Surrogate-model predictions

| crystal | functional | work of separation [J/m²] |
|---|---|---|
| P4/mmm CuAu(001) on Cmcm TiSi2(010) | ML-predicted r2SCAN+rVV10 | 3.6 |
| Pt₂Si (101) on Cu₂GeTe₃ (121) | ML-predicted r2SCAN+rVV10 | 1.35 |